According to ML-r2SCAN+rVV10, amorphous Ti87Hf13 oxide (remark: a learned potential made the glass) has a mean coordination of the cations of 5.80. According to ML-r2SCAN+rVV10, a-Si27.7Na12.3Ta4O25.2N30.8 (remark: a learned potential made the glass) has a mean coordination of the cations of 4.45. At the ML-r2SCAN+rVV10 level, a-Si28.4Al14.6O13.1N43.8 (remark: a learned potential made the glass) shows a mean coordination of the cations of 4.07. According to ML-r2SCAN+rVV10, a-Hf-Sr-O (cation ratio Hf:Sr = 79:21) (remark: a learned potential made the glass) has a mean coordination of the cations of 6.40. According to ML-r2SCAN+rVV10, amorphous Ga41Mo32Si27 oxide (remark: a learned potential made the glass) has a mean coordination of the cations of 4.44. According to ML-r2SCAN+rVV10, amorphous Ti46Zr30Al24 oxide (remark: a learned potential made the glass) has a mean coordination of the cations of 5.72. At the ML-r2SCAN+rVV10 level, amorphous boron calcium silicon oxide (B0.61Ca0.2Si0.19O1.495) (remark: a learned potential made the glass) shows a mean coordination of the cations of 3.99. At the ML-r2SCAN+rVV10 level, amorphous barium silicon lanthanum oxide (Ba0.69Si0.18La0.13O1.245) (remark: a learned potential made the glass) shows a mean coordination of the cations of 5.87. At the ML-r2SCAN+rVV10 level, a-Y-Ga-Pb-O (cation ratio Y:Ga:Pb = 83:14:3) (remark: a learned potential made the glass) shows a mean coordination of the cations of 5.84. According to ML-r2SCAN+rVV10, a-P18.3Zr9.8Mg5.8O56.2N9.9 (remark: a learned potential made the glass) has a mean coordination of the cations of 4.78. According to ML-r2SCAN+rVV10, 74.2HfO2-22.6Ta2O5-3.1Sc2O3 glass (mol%) (remark: a learned potential made the glass) has a mean coordination of the cations of 6.22. At the ML-r2SCAN+rVV10 level, a-Si-La-Ti-O (cation ratio Si:La:Ti = 90:6:4) (remark: a learned potential made the glass) shows a mean coordination of the cations of 4.11.